# A fitted model's guesses for possibly hypothetical materials (not simulated directly)

crystal, space group, case, method, remark, result
Ca6Bi2AsP, P21/c, Te on As's site, ML-r2SCAN+rVV10 with HSE06 band edges, further charges may be stable, (0/1+) thermodynamic transition level above the valence band edge 1.4 eV
Ag0.5K0.5TaO3/PbHf0.5Zr0.5O3 heterojunction on a (001) Ca0.5Pb0.5Zr0.5Ge0.5O3 substrate, -, -, an ML model of a dielectric-dependent hybrid + SOC, this method failed a lab check, valence-band offset (K0.5Ag0.5TaO3 minus PbZr0.5Hf0.5O3) -0.7 eV